ML estimates for known or invented materials.

When MnRuNiSi (F-43m) is calculated with ML-r²SCAN, the interband ε2 (2 eV) is 19.3.

We ran ML-r²SCAN on HfCo5N3 (C2/m) and found that its colour CIELAB (L*) is 76.8.